| crystal | symmetry | method | cohesive energy [eV/atom] |
|---|---|---|---|
| Zn6FeGeSe8 | F-43m | ML-DFT-r2SCAN | 2.98 |
| cubic Sc25BSe40 | P23 | ML-DFT-r2SCAN | 4.94 |
| NbGaNi3Pd3Au4 | P3m1 | ML-DFT-r2SCAN | 4.26 |
| H30C24BrN3O7 | P21 | ML-r2SCAN+rVV10 | 4.72 |
| Ba4SnPSe2 | P2/m | ML-r2SCAN+rVV10 | 4.32 |
| orthorhombic CsSi | Cmcm | ML-DFT-r2SCAN | 2.81 |
| tetragonal Bi3La2Ge2Se4 | P4/mmm | ML-r2SCAN+rVV10 | 4.20 |
| tetragonal CuSc2O4 | P4/mmm | ML-DFT-r2SCAN | 6.11 |
| tetragonal SrFeZnAs | P4/nmm | ML-r2SCAN+rVV10 | 3.37 |
| monoclinic Ta5Al2Cr10P3 | C2/m | ML-DFT-r2SCAN | 4.86 |
| triclinic Ti2Ta4W | P-1 | ML-DFT-r2SCAN | 7.03 |
| monoclinic NbAu5 | C2/m | ML-DFT-r2SCAN | 3.96 |
| NaLi2LaAs2 | P-3m1 | ML-DFT-r2SCAN | 3.46 |
| rhombohedral MnV2Se4S2 | R3m | ML-r2SCAN+rVV10 | 4.20 |
| orthorhombic Nb4O5 | Cmmm | ML-r2SCAN+rVV10 | 7.10 |
| rhombohedral In8AsTe4Se3 | R-3m | ML-r2SCAN+rVV10 | 3.12 |
| monoclinic Ta8C4Bi | C2/m | ML-DFT-r2SCAN | 7.73 |
| triclinic Rb3Na2I3O6F8 | P-1 | ML-DFT-r2SCAN | 3.30 |
| Ag3Tl3Sb2 | R-3m | ML-r2SCAN+rVV10 | 2.71 |
| NaAsP2S6 | P21 | ML-DFT-r2SCAN | 3.33 |
| orthorhombic TmSnGe | Cmcm | ML-DFT-r2SCAN | 4.48 |
| Zr20Cu9Ni9Sb20 | P1 | ML-DFT-r2SCAN | 4.83 |
| MgTa4Ru5 | P4/mmm | ML-DFT-r2SCAN | 6.90 |
| trigonal Hf3Te2S4 | P3m1 | ML-r2SCAN+rVV10 | 5.64 |